Machine-learning estimates, not calculations

Compound	Case	Functional	Remark	Transition level above valence band (+2/0) [eV]
zinc blende SiC	Be_i–O_i	estimated HSE06	shallow levels aren't counted	2.13